Machine-learning estimates, not calculations

Calculations on zinc-blende AlSb(110)/monoclinic Bi2In4S9(001) with estimated r2SCAN+rVV10 yield a work of separation of 0.8 J m-2.
Calculations on monoclinic Ta2Se3(10-1)/orthorhombic Sb2Se3(100) with estimated r2SCAN+rVV10 (remark: this method failed a lab check: work of separation) yield a work of separation of 0.3 J m-2.
Calculations on Pm-3m ScPt(111) on R-3m Y2C(0001) with estimated r2SCAN+rVV10 yield a work of separation of 2.7 J m-2.
Calculations on Pnma PbCl2(100) on P4/nmm PbClF(001) with estimated r2SCAN+rVV10 yield a work of separation of 0.4 J m-2.
Calculations on I4/mcm Pt3Ge(101) on I4/mcm Ta5Si3(101) with estimated r2SCAN+rVV10 yield a work of separation of 4.6 J m-2.
Calculations on trigonal ZrTe2(0001)/orthorhombic Pd3Te2(021) with estimated r2SCAN+rVV10 yield a work of separation of 0.7 J m-2.
With estimated r2SCAN+rVV10, we obtain for hexagonal LaCu2(0001)/tetragonal Bi2O2Se(101) (remark: this method failed a lab check: work of separation) a work of separation of 2.2 J m-2.
Calculations on tetragonal Zr2Si(001)/hexagonal LaZn5(0001) with estimated r2SCAN+rVV10 yield a work of separation of 3.2 J m-2.
With estimated r2SCAN+rVV10, we obtain for tetragonal Ba3In2O6(001)/cubic PrN(100) a work of separation of 0.7 J m-2.
Calculations on hexagonal Zr5Si3(10-10)/orthorhombic RuB2(110) with estimated r2SCAN+rVV10 yield a work of separation of 4.4 J m-2.
Calculations on kesterite Cu2ZnSnS4(001)/cubic YN(100) with estimated r2SCAN+rVV10 yield a work of separation of 1.3 J m-2.
With estimated r2SCAN+rVV10, we obtain for Fm-3m PbSe(111) on P-3m1 HfSe2(0001) a work of separation of 0.3 J m-2.
With estimated r2SCAN+rVV10, we obtain for cubic Mo3Ge(100)/rock-salt NaH(100) (remark: this method failed a lab check: work of separation) a work of separation of 1.3 J m-2.
Calculations on hexagonal NbAu2(10-10)/rhombohedral RbHoSe2(10-14) with estimated r2SCAN+rVV10 (remark: this method failed a lab check: work of separation) yield a work of separation of 1.8 J m-2.
Calculations on tetragonal Nb3Si2(100)/monoclinic NbAs2(10-1) with estimated r2SCAN+rVV10 yield a work of separation of 2.5 J m-2.
Calculations on tetragonal TlInSe2(100)/orthorhombic Na2PtO2(011) with estimated r2SCAN+rVV10 yield a work of separation of 0.4 J m-2.